Machine-learning estimates, not calculations

We ran ML-HSE06 on a nearest-neighbor pair of N replacing an O atom and Br at an O site in cuprite Cu2O and found that its reaction energy gain for Br_O(+1) + N_O(-1) → Br_O–N_O(0) is 0.51 eV. We ran estimated HSE06 on interstitial C next to interstitial Cu in θ-Al2O3 and found that its binding energy (positive if they attract) (C_i(-1) + Cu_i(+1) → C_i–Cu_i(0)) is 1.48 eV. When Se replacing a Si atom next to an extra, interstitial H atom in diamond cubic Si [Fd-3m] is calculated with ML-estimated HSE06, the binding energy (positive if they attract) (Se_Si(+1) + H_i(-1) → Se_Si–H_i(0)) is 1.42 eV. We ran ML-HSE06 on the Zr-on-Si substitution and the Ca_Si substitutional defect on neighbouring sites in low quartz (SiO2) and found that its charge-neutral pair binding energy is 1.27 eV. When Fe on Mg's site next to interstitial F in MgO [Fm-3m] is calculated with ML-HSE06, the fixed-charge binding energy (q = +1) is 0.76 eV. When a complex of interstitial N and a vacant Al site at nearest-neighbour separation in wurtzite AlN [P63mc] is calculated with ML-predicted HSE06, the binding energy of the pair in charge state -1 is 3.51 eV. We ran surrogate HSE06 on the Sn_C-Na_i complex in C [Fd-3m] and found that its binding energy (positive if they attract) (Fermi level at mid-gap) is 0.03 eV. When Sc on Ga's site next to Zn on Ga's site in β-Ga2O3 is calculated with ML-estimated HSE06, the binding energy for all-neutral constituents is 0.06 eV. When the In_Ge substitutional defect next to one Ru atom in place of a host Ge atom in diamond-cubic Ge is calculated with surrogate HSE06, the binding energy (positive if they attract) (In_Ge(-1) + Ru_Ge(+1) → In_Ge–Ru_Ge(0)) is 0.66 eV. When a complex of Cl in place of one C atom and a Cl_C substitution in 3C-SiC [F-43m] is calculated with surrogate HSE06, the complex binding energy, Cl_C(+2) + Cl_C(+2) → Cl_C–Cl_C(+4) is -0.93 eV. We ran ML-HSE06 on the Zn_Ti-Cl_i complex in anatase (TiO2) and found that its binding energy (Fermi level at the conduction band's bottom) is 0.28 eV. We ran ML-estimated HSE06 on interstitial Cu immediately neighbouring W occupying one B site in h-BN [P63/mmc] and found that its association energy for W_B(+3) + Cu_i(+1) → W_B–Cu_i(+4) is -1.7 eV. When a vacant Hf site and one Mn atom in an interstitial position side by side in monoclinic HfO2 is calculated with surrogate HSE06, the binding energy associated with v_Hf(-4) + Mn_i(+1) → v_Hf–Mn_i(-3) is 3.42 eV. We ran ML-estimated HSE06 on a complex of Br substituting for As and a vacant As site in cubic BAs and found that its binding energy evaluated at the valence band's top is -0.41 eV. When the 1NN complex of one Cu atom in an interstitial position with the As-on-Si substitution in SiGe, ordered as zinc blende (the real alloy is random) is calculated with estimated HSE06, the binding energy of the 0 complex is 0.55 eV. When a nearest-neighbor pair of bromine substituting for sulfur and barium replacing a tungsten atom in bulk 2H-WS2 is calculated with ML-predicted HSE06, the binding energy (attraction positive) for Ba_W(-1) + Br_S(+1) → Ba_W–Br_S(0) is 0.88 eV. When the N_O-Ni_i pair in rutile GeO2 [P42/mnm] is calculated with estimated HSE06, the reaction energy gain for N_O(-1) + Ni_i(0) → N_O–Ni_i(-1) is 0.55 eV. When Al on Ga's site next to interstitial Cu in wurtzite GaN [P63mc] is calculated with ML-predicted HSE06, the binding energy in the neutral charge state is 0.09 eV. We ran ML-predicted HSE06 on Si occupying one Sn site adjacent to Mg substituting for Sn in rutile SnO2 and found that its defect-pair binding energy for Mg_Sn(0) + Si_Sn(+1) → Mg_Sn–Si_Sn(+1) is 1.09 eV. We ran ML-predicted HSE06 on Zn on In's site next to interstitial vanadium (V, which isn't a vacancy) in bixbyite In2O3 [Ia-3] and found that its binding energy Eb (positive = bound) for neutral defects is 2.97 eV. We ran estimated HSE06 on the Re_Hf-H_i pair in HfZrO4 [Pc] (an ordered alloy) and found that its binding energy (positive if they attract) (Re_Hf(-4) + H_i(-1) → Re_Hf–H_i(-5)) is -0.04 eV. We ran surrogate HSE06 on Sr on Si's site next to interstitial Mn in β-Si3N4 and found that its binding energy of the pair in charge state +1 is 2.85 eV. When an interstitial Li atom paired with As occupying one Ga site at nearest-neighbour distance in zinc-blende GaAs is calculated with ML-estimated HSE06, the binding energy (positive if they attract) (As_Ga(0) + Li_i(+1) → As_Ga–Li_i(+1)) is 0.32 eV. When a complex of substitutional Br on the O site and N at an interstitial site at nearest-neighbour separation in B4 ZnO is calculated with ML-estimated HSE06, the pair binding energy at total charge +1 is -0.27 eV.